A fitted model's guesses for known or invented materials (not first-principles results):

Fe0.67Zr0.18B0.15 amorphous alloy
functional: ML-r2SCAN meta-GGA
remark: a learned potential made the glass
formation energy relative to the pure elements: 0.0 eV/atom

amorphous La36Ga10Te54
functional: ML-r2SCAN+rVV10
remark: a learned potential made the glass
formation energy relative to the pure elements: -1.2 eV/atom

a-Te0.56Ge0.29As0.1Sb0.05
functional: ML-r2SCAN+rVV10
remark: a learned potential made the glass
formation energy relative to the pure elements: 0.1 eV/atom

a-Hf0.63Zr0.23Si0.14Ox
functional: ML-r2SCAN+rVV10
remark: a learned potential made the glass
formation energy relative to the pure elements: -3.6 eV/atom

amorphous Si79Ca9Y9B3 oxynitride with 50% N
functional: ML-r2SCAN+rVV10
remark: a learned potential made the glass
formation energy relative to the pure elements: -2.1 eV/atom

amorphous Nb44Bi31Zn16La9 oxide
functional: ML-r2SCAN+rVV10
remark: a learned potential made the glass
formation energy relative to the pure elements: -2.4 eV/atom

amorphous Ti38Sn33Ge29 oxide
functional: ML-r2SCAN+rVV10
remark: a learned potential made the glass
formation energy relative to the pure elements: -2.3 eV/atom

amorphous Co49P27Zr24
functional: ML-r2SCAN meta-GGA
remark: a learned potential made the glass
formation energy relative to the pure elements: -0.6 eV/atom

amorphous Ta53As11Te27Se9
functional: ML-r2SCAN+rVV10
remark: a learned potential made the glass
formation energy relative to the pure elements: -0.3 eV/atom

a-Al0.46Hf0.4Si0.14O1.77
functional: ML-r2SCAN+rVV10
remark: a learned potential made the glass
formation energy relative to the pure elements: -3.4 eV/atom

a-Ga0.8Si0.2Ox
functional: ML-r2SCAN+rVV10
remark: a learned potential made the glass
formation energy relative to the pure elements: -2.2 eV/atom

amorphous Hf46Al31Si23 oxynitride with 13% N
functional: ML-r2SCAN+rVV10
remark: a learned potential made the glass
formation energy relative to the pure elements: -3.1 eV/atom

a-SiNH (atomic ratio Si:N:H = 75:15:10, 2.596 g/cm3)
functional: ML-r2SCAN+rVV10
remark: a learned potential made the glass
formation energy relative to the pure elements: 0.0 eV/atom

a-Ge0.42Te0.34Si0.15Ti0.09Ox
functional: ML-r2SCAN+rVV10
remark: a learned potential made the glass
formation energy relative to the pure elements: -1.8 eV/atom

amorphous Zn83Ga11Ge6 oxide
functional: ML-r2SCAN+rVV10
remark: a learned potential made the glass
formation energy relative to the pure elements: -1.6 eV/atom

a-Te0.64As0.25Ge0.11
functional: ML-r2SCAN+rVV10
remark: a learned potential made the glass
formation energy relative to the pure elements: 0.1 eV/atom